In place of calculations or measurements, all entries below give a machine-learned model's estimate of what the named method would yield. Some random noise has been added.

In the ML-estimated HSE description of a boron interstitial defect neighboring substitutional selenium on the carbon site in 4H-SiC, the E_bind (energy released on pairing) for neutral defects is 0.0 eV.
Estimated binding energy for neutral pair from neutral constituents (positive if bound) for a complex of an Al interstitial and vanadium substituting for Ti in anatase TiO2 (I4_1/amd) (ML-estimated HSE): 1.0 eV.
If ML-estimated HSE is used for the Pd–H complex (Pd_{N}–H_{O}) in disilicon dinitride oxide (Cmc21, no. 36), the resulting binding energy Eb for neutral defects (> 0 is attractive) is 1.23 eV.
For reference, the ML-estimated HSE binding energy (positive if they attract) (between neutral defects) for a Ge–Cu defect pair (Ge_Zn–Cu_i) in ZnTe is 0.6 eV.
We report the ML-estimated HSE complex binding energy (neutral defects, isolated defects minus complex) for the complex formed by an interstitial Ni atom and an interstitial H atom in cubic ZnSe as 2.32 eV.
The ML-estimated HSE result for the binding energy (positive if they attract) (between neutral defects) of the Re_Ti–H_O complex in rutile titania (#136) is about 0.1 eV.
What does ML-estimated HSE give for the pairing energy for neutral pair from neutral constituents (> 0 is attractive) of Cr on B's site next to interstitial Pd in cubic BAs (F-43m)? 3.0 eV.
Applied to the nearest-neighbour pair of copper substituting for Mo and tantalum occupying one Mo site in 1L-MoSe2, ML-estimated HSE gives the binding energy (neutral pair relative to its separate neutral parts, positive if bound) as 0.9 eV.
Turning to the Si–Hf complex (Si$_{O}$–Hf$_{i}$) in Hf1 O2 (#29), the ML-estimated HSE association energy (positive if bound) for neutral defects amounts to 2.31 eV.
For a single platinum adatom and the W_Mo substitutional defect side by side in 1L-MoS2 (remark: all defects neutral), the pairwise binding energy at the ML-estimated HSE level of theory is 0.7 eV.
